Ca3Sr2As3 in #193 / ML-r2SCAN+rVV10 / plasma energy: 0.72 eV